Values estimated by a neural network for possibly hypothetical materials (not calculations):

We ran ML-r2SCAN on ScMn2CuN (P-4m2) and found that its ωp is 2.5 eV.

When RuGe2Se (Immm) is calculated with ML-r²SCAN+rVV10, the ωp is 1.2 eV.

We ran ML-r2SCAN on La4SiPd2Au2 (Cmcm) and found that its ωp is 2.4 eV.

When HfZr12CrTe10 (P4222) is calculated with ML-r²SCAN+rVV10, the ωp is 1.9 eV.

We ran ML-r2SCAN on BaZn6Al2 (P4/mmm) and found that its ωp is 5.8 eV.

When Ca3Sb (Pm-3m) is calculated with ML-r²SCAN, from the Fermi surface, the average plasma frequency is 1.9 eV.

When Sr3Pt7Ga2 (R-3m) is calculated with ML-r2SCAN, the ωp is 3.3 eV.

We ran ML-r2SCAN on Mn2Ru3Rh3 (Pmmm) and found that its ωp is 4.6 eV.

We ran ML-r2SCAN on Mg4ZrAl2Cu5 (C2/m) and found that its ωp is 3.8 eV.

When La5AsTe5 (C2/m) is calculated with ML-r2SCAN, the Drude plasma frequency calculated with r2SCAN is 2.8 eV.

We ran ML-r2SCAN on VMn2 (Pnma) and found that its ωp is 3.1 eV.

When NbCuGe (Amm2) is calculated with ML-r2SCAN, the ωp is 2.2 eV.